Neural-network predictions (not first-principles results).

## fcc Pt(100)/rhombohedral RbHoS₂(10-11)
ML-r2SCAN+rVV10 results
interface dipole: 3.06 eV

## P4/nmm Bi2OS2(001) on R-3m RbDyS2(10-14)
ML-r2SCAN+rVV10 results
interface dipole: 0.66 eV

## P63/mmc SrCuAs(10-10) on P63/mmc WSe2(0001)
ML-r2SCAN+rVV10 results
interface dipole: -0.38 eV

## monoclinic ScAl₃N₄(010) [wurtzite (11-20)]/rhombohedral Al₄C₃(0001)
ML-r2SCAN+rVV10 results
interface dipole: -0.17 eV

## monoclinic BiVO₄(010)/tetragonal SrAu₂O₄(110)
ML-r2SCAN+rVV10 results
interface dipole: 0.49 eV

## cubic TiRu(100)/tetragonal SnO(001)
ML-r2SCAN+rVV10 results
interface dipole: -0.02 eV

## cubic TiRu(111)/hexagonal MoSe₂(0001)
ML-r2SCAN+rVV10 results
interface dipole: -0.43 eV

## rock-salt MgO(100)/pyrochlore Lu₂Sn₂O₇(110)
ML-r2SCAN+rVV10 results
interface dipole: -0.56 eV

## fcc Pb(110)/tetragonal SnO₂(100)
ML-r2SCAN+rVV10 results
interface dipole: -2.24 eV

## monoclinic ZrS₃(001)/half-Heusler TaRuSb(110)
ML-r2SCAN+rVV10 results
interface dipole: 0.71 eV

## hexagonal SrCuAs(0001)/tetragonal MgF₂(110)
ML-r2SCAN+rVV10 results
interface dipole: -0.86 eV

## cubic SrTiO₃(100)/monoclinic MgMoO₄(110)
ML-r2SCAN+rVV10 results
interface dipole: -0.02 eV